Output of a DFT surrogate for possibly hypothetical materials (not first-principles results):

[ML-r²SCAN+rVV10] tetragonal AgY2AsTe2 [I-4m2] (remark: without LO-TO splitting): maximum zone-center phonon frequency (no LO-TO splitting) = 193 1/cm
[ML-r²SCAN+rVV10] monoclinic Ag2TiSe3 [C2/m], (11-2) surface: surface energy γ = 0.44 J/m²